Formula	Symmetry	Case	Theory	Remark	Result
a-Ge₂₆S₃₀Sb₁₀Si₁₃Te₂₁	-	-	ML-HSE06	a learned potential made the glass	predicted Eg excluding tail states 1.79 eV
AgMnNi2	P21	(102) surface	ML-r²SCAN	-	work function φ 4.34 eV
VAg2RhO4	R-3m	(10-14) surface	ML-r2SCAN+U	-	ionisation energy 4.73 eV
tetragonal CdSb₂Si	I-42d	-	ML-r2SCAN+rVV10	without LO-TO splitting	highest optical phonon frequency at Γ 344 cm⁻¹
Fm-3m KBr(110) on Fd-3m TiW(100) [bcc (100)]	-	-	ML-r2SCAN+rVV10	this method failed a lab check	W_sep 0.66 J m-2
crystalline TaYC2 on amorphous ZrO2 with 7 O/nm² between them	-	-	ML-r²SCAN	a learned potential made the glass	work per unit area to separate the interface without relaxation 3.02 J m-2
monoclinic Au₄Bi₆C₉Zr₁₂	C2/m	-	ML-r²SCAN	-	predicted band-gap energy 0.00 eV
Si channel with an a-Ga₀.₇Zr₀.₃O₁.₆₅ dielectric	-	-	ML-r2SCAN with hybrid band edges	a learned potential made the glass; this method failed a lab check	conduction-edge offset (barrier for electrons) 0.22 eV
film of Re₃Bi on a-SiO₂	-	-	ML-r²SCAN	a learned potential made the glass; this method failed a lab check	effective workfunction Φ_eff 4.14 eV
LaPd5 on ZnO(0001)	-	-	ML-r²SCAN	-	γ_int -0.66 J m-2
triclinic Al₄Ba₃O₉	P-1	at a temperature of 300 K	ML-r²SCAN	-	isotopically pure lattice thermal conductivity 2.75 W/m-K
Rh(100)/ZrSe₂ monolayer junction	-	-	ML-r2SCAN+rVV10 with HSE06 band edges	this method failed a lab check	electron Schottky barrier 0.40 eV
monoclinic Cd₂IrLi₃O₆	C2/m	neutral point defect V_O, O-rich	ML-PBEsol	-	defect formation enthalpy ΔHf 2.47 eV
monoclinic MgRuY	P2₁/c	-	ML-r2SCAN, quasi-harmonic to first order	-	average linear CTE at 300 K (r2SCAN) 10.3 ppm/K
a-Si₀.₇Te₀.₂₄B₀.₀₆OxNy (N/(N+O) = 0.49)	-	-	ML-r2SCAN+rVV10	a learned potential made the glass	dens. 3.50 g/cm3
tetragonal BiNiO₆Ta	P4₂nm	at a temperature of 300 K	ML-r2SCAN+U	-	isotopically pure lattice thermal conductivity 8.2 W/m-K
orthorhombic In₃O₁₀W₂	I222	-	ML-r²SCAN	-	mean linear CTE at 300 K 6.0 ppm/K
orthorhombic Ca₄Cu₃Zn	Pmm2	-	ML-r²SCAN	-	unscreened plasma frequency 4.46 eV
monoclinic Al₃NRh₄	C2/m	-	ML-r²SCAN	-	predicted band-gap energy 0.00 eV
orthorhombic IrNd₃	Pnma	(100) slab	ML-r²SCAN	-	surface energy per unit area 0.94 J m-2
Hf2NbTiB5	P3m1	-	ML-PBEsol	-	electrical resistivity at 300 K 10.2 micro-ohm cm
hexagonal CsMo₃Te₃	P6₃/m	(21-30) slab	ML-r2SCAN+rVV10	-	work function φ 3.27 eV
hexagonal Al₆PdTi₂	P6₂22	-	ML-r²SCAN	-	rigidity modulus 74 GPa
tetragonal CeFe₂Ge₂	I4/mmm	(301) slab	ML-r²SCAN	-	work function φ 3.71 eV
orthorhombic Bi₂Rh₂ScTa	Pmn2₁	-	ML-r²SCAN	-	static k value 26.0
PrNi2Sb2	P4/nmm	(112) surface	ML-RPBE	-	RPBE adsorption energy of O -0.20 eV
monoclinic HfO₄S₆Sc₂W₂	Cm	-	ML-HSE06	-	electronic contribution to the dielectric constant 6.56
tetragonal Ga₄GeSb₂Te	I-4	-	ML-r²SCAN	-	rigidity modulus 34.1 GPa
Na₀.₅K₀.₅SbO₃/Y₀.₅La₀.₅LuO₃ heterostructure, coherently strained to (001)-oriented KTa₀.₅Sb₀.₅O₃	-	-	an ML model of a dielectric-dependent hybrid + SOC	this method failed a lab check	conduction band offset of the second layer with respect to the first layer 3.95 eV
triclinic C₁₆H₂₈F₂P₄NiO₈	P-1	-	ML-HSE06	-	predicted band-gap energy 4.42 eV
amorphous Ge30Mg25Co23Al22 oxide	-	-	ML-r²SCAN	a learned potential made the glass	static k value 9.6
TiO₂(101) [I4₁/amd] deposited on Si₂N₂O(100) [Cmc2₁], fit 3	-	-	ML-r2SCAN+rVV10	this method failed a lab check	W_sep 2.49 J m-2